# Estimates from a network trained on simulations for known or invented materials (not calculations)

- chalcopyrite MgGeP$_2$(0 0 1) slab: ML-r2SCAN meta-GGA surface energy 0.96 J/m2
- ScPdY [P$\bar{6}$2m]: ML-r2SCAN meta-GGA phonon-limited resistivity at 300 K 133 μΩ cm